Neural-network predictions for real and hypothetical materials (not simulated directly)

We ran an ML model of a learned potential on melt-quenched amorphous Y-Si-Ta-O-N (cation ratio Y:Si:Ta = 58:27:15, N/(N+O) = 0.25) and found that its density is 5.22 g/cm³. We ran an ML model of a learned potential on amorphous Ge27As13Ga5Se39Te16 and found that its density is 4.66 g/cm³. When melt-quenched amorphous MgSiAlOx (Mg:Si:Al = 44:29:27) is calculated with an ML model of a learned potential, the density is 2.72 g/cm³. When melt-quenched amorphous Be–Si–Se (30 at.% Be, 8 at.% Si and 62 at.% Se) is calculated with an ML model of a learned potential, the density is 3.56 g/cm³. When melt-quenched amorphous AlSiScYOx (Al:Si:Sc:Y = 78:11:7:4) is calculated with an ML model of a learned potential, the density is 3.03 g/cm³. When melt-quenched amorphous GeMgCaOx (Ge:Mg:Ca = 77:13:10) is calculated with an ML model of a learned potential, the density is 3.44 g/cm³. When melt-quenched amorphous SiSrTiOx (Si:Sr:Ti = 52:39:9) is calculated with an ML model of a learned potential, the density is 3.35 g/cm³. When melt-quenched amorphous Si-Ta-Y-O-N (cation ratio Si:Ta:Y = 58:29:13, N/(N+O) = 0.23) is calculated with an ML model of a learned potential, the density is 4.51 g/cm³. When melt-quenched amorphous Ga–Si–Sb–Se (20 at.% Ga, 17 at.% Si, 7 at.% Sb and 56 at.% Se) is calculated with an ML model of a learned potential, the density is 4.14 g/cm³. We ran an ML model of a learned potential on melt-quenched amorphous Si-Ta-Sc-O-N (cation ratio Si:Ta:Sc = 43:32:25, N/(N+O) = 0.31) and found that its density is 4.89 g/cm³. When melt-quenched amorphous Ge–As–Sb–S (36 at.% Ge, 43 at.% As, 10 at.% Sb and 11 at.% S) is calculated with an ML model of a learned potential, the density is 4.80 g/cm³. When melt-quenched amorphous Ge–Te–Se–S (22 at.% Ge, 17 at.% Te, 32 at.% Se and 29 at.% S) is calculated with an ML model of a learned potential, the density is 3.75 g/cm³. We ran an ML model of a learned potential on amorphous Ti61Sb34La5 oxide and found that its density is 4.54 g/cm³. When melt-quenched amorphous Si-Al-Ta-O-N (cation ratio Si:Al:Ta = 57:36:7, N/(N+O) = 0.4) is calculated with an ML model of a learned potential, the density is 3.27 g/cm³. When amorphous Si73Ta20Al7 oxide is calculated with an ML model of a learned potential, the density is 3.16 g/cm³. We ran an ML model of a learned potential on melt-quenched amorphous AlMgSiOx (Al:Mg:Si = 57:25:18) and found that its density is 2.76 g/cm³. When melt-quenched amorphous Ta–Ge–Te–Se (19 at.% Ta, 34 at.% Ge, 9 at.% Te and 38 at.% Se) is calculated with an ML model of a learned potential, the density is 5.30 g/cm³. When melt-quenched amorphous Ga–Ge–Te (21 at.% Ga, 17 at.% Ge and 62 at.% Te) is calculated with an ML model of a learned potential, the density is 5.21 g/cm³. We ran an ML model of a learned potential on melt-quenched amorphous Al-Si-O-N (cation ratio Al:Si = 61:39, N/(N+O) = 0.08) and found that its density is 2.68 g/cm³. We ran an ML model of a learned potential on melt-quenched amorphous Si-Al-O-N (cation ratio Si:Al = 59:41, N/(N+O) = 0.32) and found that its density is 2.73 g/cm³. We ran an ML model of a learned potential on melt-quenched amorphous Si-Al-O-N (cation ratio Si:Al = 52:48, N/(N+O) = 0.27) and found that its density is 2.74 g/cm³. When melt-quenched amorphous Ge–Si–As–Se (5 at.% Ge, 13 at.% Si, 37 at.% As and 45 at.% Se) is calculated with an ML model of a learned potential, the density is 3.85 g/cm³. When melt-quenched amorphous SiAlSrYOx (Si:Al:Sr:Y = 48:25:20:7) is calculated with an ML model of a learned potential, the density is 3.08 g/cm³. When amorphous Sr46Sc27La22Si5 oxide is calculated with an ML model of a learned potential, the density is 4.54 g/cm³. We ran an ML model of a learned potential on melt-quenched amorphous AlScSiTiOx (Al:Sc:Si:Ti = 51:37:7:5) and found that its density is 3.24 g/cm³. We ran an ML model of a learned potential on melt-quenched amorphous Si-Mg-Y-O-N (cation ratio Si:Mg:Y = 62:31:7, N/(N+O) = 0.31) and found that its density is 2.95 g/cm³. We ran an ML model of a learned potential on melt-quenched amorphous As–Sb (63 at.% As and 37 at.% Sb) and found that its density is 5.40 g/cm³. We ran an ML model of a learned potential on amorphous Ge16As25Te50S9 and found that its density is 4.96 g/cm³. When melt-quenched amorphous Si-Ti-O-N (cation ratio Si:Ti = 87:13, N/(N+O) = 0.23) is calculated with an ML model of a learned potential, the density is 2.55 g/cm³. We ran an ML model of a learned potential on amorphous Sb50As8Ge6Te22Se14 and found that its density is 5.79 g/cm³. When melt-quenched amorphous YTaSiOx (Y:Ta:Si = 45:41:14) is calculated with an ML model of a learned potential, the density is 5.93 g/cm³. When melt-quenched amorphous Ge–As–Te–S (5 at.% Ge, 11 at.% As, 30 at.% Te and 54 at.% S) is calculated with an ML model of a learned potential, the density is 3.77 g/cm³.